Formula	Symmetry	Method	Enthalpy of formation [eV per atom]
Ba2Ru2P2N	C2/m	ML-r2SCAN meta-GGA	-0.9
Cd3MnS4	P-43m	ML-r2SCAN+rVV10	-0.9
Sc12Os6Ga	P-6	ML-r2SCAN meta-GGA	-0.4
LaCoZr2N4	P4/nmm	ML-r2SCAN meta-GGA	-1.4
Cs6Ce6Cu4Si2Te15S6	Cmce	ML-r2SCAN meta-GGA	-1.3
K3In(AsO4)2	P-3m1	ML-r2SCAN+rVV10	-1.9
Y2MgZn2	P4/mbm	ML-r2SCAN meta-GGA	-0.3
Ti2Cu3	P4/nmm	ML-r2SCAN meta-GGA	-0.1
Al5Zn6In5Ag6Ge2	Immm	ML-r2SCAN meta-GGA	0.0
Sr5Ga2Sb	I4/mcm	ML-r2SCAN meta-GGA	-0.7
Eu2CuP	P63/mmc	ML-r2SCAN+rVV10	-0.8
MoPd5Pt2	P63/mcm	ML-r2SCAN meta-GGA	-0.1